Values estimated by a neural network for known or invented materials (not simulated directly)

Calculations on the interface between Lu<sub>3</sub>Pd and a-HfO<sub>2</sub> with ML-DFT (r2SCAN) (remark: a learned potential made the glass) yield an unrelaxed work of adhesion of 3.9 J m⁻².

With ML-DFT (r2SCAN), we obtain for Ba<sub>3</sub>Y<sub>14</sub>Mg<sub>6</sub>Si<sub>4</sub>C<sub>11</sub> [P1] a formation energy of -0.4 eV atom⁻¹.

Calculations on La<sub>2</sub>AgSn<sub>2</sub> [P4/mbm] with ML-DFT (PBEsol) yield a bulk resistivity at room temperature of 81 μΩ cm.

Calculations on amorphous In71As14Zn8Ni7 oxide with ML-r²SCAN+rVV10 (remark: a learned potential made the glass) yield a Young's modulus of elasticity of 101 GPa.

With an ML model of a dielectric-dependent hybrid + SOC, we obtain for a LaAl<sub>x</sub>Lu<sub>1−x</sub>O<sub>3</sub> (x = 0.75)/Ba<sub>x</sub>Sr<sub>1−x</sub>TiO<sub>3</sub> (x = 0.5) heterostructure on PrScO<sub>3</sub>(001) (remark: this method failed a lab check) a conduction-band edge of Ba<sub>0.5</sub>Sr<sub>0.5</sub>TiO<sub>3</sub> above that of LaAl<sub>0.75</sub>Lu<sub>0.25</sub>O<sub>3</sub> of -2.6 eV.

With ML-hybrid DFT (HSE06), we obtain for a (011)-oriented surface of nickel(II) sulfate [Cmcm] (from the bulk band edges) an E<sub>vac</sub> − E<sub>VBM</sub> of 9.4 eV.

Calculations on a β-Al<sub>0.25</sub>In<sub>0.25</sub>Ga<sub>1.5</sub>O<sub>3</sub>/β-(Al<sub>x</sub>Ga<sub>1−x</sub>)<sub>2</sub>O<sub>3</sub> (x = 0.25) heterostructure on β-Ga<sub>2</sub>O<sub>3</sub>(001) with an ML model of a dielectric-dependent hybrid + SOC (remark: this method failed a lab check) yield a conduction-band edge of β-Al<sub>0.5</sub>Ga<sub>1.5</sub>O<sub>3</sub> above that of β-Al<sub>0.25</sub>In<sub>0.25</sub>Ga<sub>1.5</sub>O<sub>3</sub> of 0.4 eV.

With ML-r²SCAN+rVV10, we obtain for the (10-10) surface of LiBaP [P63/mmc] an E<sub>vac</sub> − E<sub>VBM</sub> of 3.1 eV.

Calculations on Hf3Al3Zn3Tc4Pd6 [Imma] with ML-r²SCAN+rVV10 yield a formation energy of -0.6 eV atom⁻¹.

Calculations on bilayer TaIrTe4 with ML-r²SCAN+rVV10 (remark: this method failed a lab check) yield a work of adhesion (W<sub>ad</sub>) of 0.35 J m⁻².

With ML-DFT (r2SCAN), we obtain for SbBaF7 [P21] an ε<sub>s</sub> of 7.

With ML-r²SCAN+rVV10, we obtain for the interface between CuAu (101) and Al-terminated Ta<sub>2</sub>AlC (0001) (remark: this method failed a lab check) a separation work of 3.3 J m⁻².

With ML-DFT (r2SCAN), we obtain for a (107)-oriented surface of BeSr<sub>3</sub>Ti<sub>4</sub>O<sub>12</sub> [I4mm] (from the bulk band edges) an E<sub>vac</sub> − E<sub>VBM</sub> of 6.4 eV.

Calculations on SrIr2GaSn [P4/nmm] with ML-DFT (r2SCAN) yield a formation energy of -0.6 eV atom⁻¹.

With ML-r²SCAN+rVV10, we obtain for a-Sb<sub>60</sub>Ge<sub>5</sub>Te<sub>23</sub>S<sub>12</sub> (remark: a learned potential made the glass) a density ρ of 5.7 g/cm^3.

With ML-RPBE, we obtain for a (10-10)-oriented surface of PoTe<sub>2</sub>H<sub>9</sub> [P6<sub>3</sub>/mcm] a RPBE adsorption energy of H of 0.6 eV.